Estimated by a model fitted to DFT

At the estimated r²SCAN+rVV10 level, a WSi₂ (001) [I4/mmm]/Si₂CN₄ (100) [Aea2] stack (remark: this method failed a lab check: work of separation) shows a work of separation of 1.9 J/m².